Surrogate-model predictions

With surrogate HSE06, we obtain for F on C's site next to F on C's site in 4H-SiC a pair binding energy (F_C(+1) + F_C(+3) → F_C–F_C(+4)) of 0.11 eV.

With surrogate HSE06, we obtain for Al on Hf's site next to Sr on Hf's site in monoclinic HfO2 a neutral complex dissociation energy of 1.73 eV.

With ML-r2SCAN, we obtain for O-site Si with an adjacent O vacancy in charge state 0 in Ga2O3 (β-phase) a migration enthalpy of 2.82 eV.